Estimates, from a fitted model

# ML-estimated atomic volume [Å³]; ML-estimated coefficient of thermal expansion [ppm/K]; ML-estimated formation enthalpy [eV/atom]
K₃Ta₂ is 44.1 33 0.29
HoCd₂ is 23.8 16 -0.38
NbGeO3 is 14.03 11 -2.2
HgSe₂Br is 28.5 32 -0.29
Ba₁.₉Sr₀.₁MgGe₂O₇ is 16.18 10 -2.7
Ba₂Ta₅O₉ is 13.23 8 -2.8
Cs₄Cr₂AgHO₉ is 19.73 27 -1.7
K₂BrFO₃ is 18.40 46 -1.3
TlO₂ is 13.23 10 -0.57
BTe4S4N2Cl2F4 is 21.9 27 -0.66
TiCl5 is 29.3 30 -1.6
BaPrAlO₄ (Pnma) is 14.64 11 -3.5
MnGa₂H₈ is 11.40 22 0.03
K4ZnNi2F10 is 13.76 20 -2.7
TbNb6Si6 is 16.44 8 -0.69
Ba₂Ce₃Mg₈Ge₈ is 24.2 15 -0.62
Tl₃Ti₂I₉ is 37.5 29 -0.78
Sr₅Ga₃Si₃BrO₁₈ is 13.72 11 -2.9
Tb4O3N2 is 15.26 9 -3.0
Tm3Co29Ge4B10 is 10.73 11 -0.36
LiNiF3 is 10.00 20 -2.6
H₁₀PdTi₆S₄O₂ is 10.16 14 -1.0
ZrZnSiTe₄O₁₄ is 14.21 11 -1.9
Sr₂LaTaN₄ is 17.65 10 -1.4
KVCu₂S₄ is 22.0 19 -0.9
CsLaP₂S₆ is 26.2 19 -1.2
LuGaAs (Pnma) is 21.2 12 -0.9
Mg₀.₃₃Ga₁.₆₇O₃ is 11.04 6.2 -2.4
Ca0.999La0.001SnO3 is 12.37 9 -2.6
K2GeTeO6 (R3) is 14.11 18 -1.8
Ca3Mo2H12Si4N2O10 is 10.36 15 -1.6
W₃H₉I₃Cl₄O₄ is 18.23 25 -0.9